Estimates from a network trained on simulations for materials that may not exist (not first-principles results)

[ML-r²SCAN with HSE06 band edges] ordered Sn0.5Si0.5O2 in No. 109, Si antisite on the Sn site (Si_{Sn}), in the growth that favours it most (remark: further charges may be stable): defect formation enthalpy with the Fermi energy at midgap = 0.64 eV
[ML-r²SCAN+rVV10] ML hafnium disulfide/zirconium silicon sulfide: work of separation without relaxation = 0.26 J m⁻²
[ML-hybrid DFT (HSE06)] sodium manganese oxide Na6MnO4 in No. 220: predicted band gap = 2.02 eV
[ML-r²SCAN+rVV10] PrMg2(110)/strontium nitride iodide (10-14) stack (remark: this method failed a lab check): interface separation energy = 0.95 J m⁻²